Machine-learning estimates, not calculations

| compound | space group | system | method | migration barrier [eV] |
|---|---|---|---|---|
| CaF2 | Fm-3m | N migration by the vacancy mechanism, fluorite-type, on F's site, paired with a vacancy of F, charge -1 | surrogate HSE06 hybrid DFT | 1.54 |